{"compound": "hexagonal YPN2", "space_group": "P6_3/mmc, hexagonal", "method": "ML-DFT-r2SCAN", "hole mass [m_e]": 0.7}